Estimates, from a fitted model

ML-estimated forbidden gap [electronvolts]
Cu1.68Ag0.32ZnSnS4: 1.48
As2K2S7Sm: 2.13
Ge3Pt6S20Zn2: 1.51
tin indium oxide (SnIn8O8) [Fm-3m, No. 225]: 1.66
chromium lead selenide (Cr4PbSe7): 0.70
barium strontium selenide (Ba0.97Sr0.03Se): 3.50
Ca0.06Sr0.94Ta2As2O11: 3.83
Ba4InAg0.85Tl0.15Se6: 2.24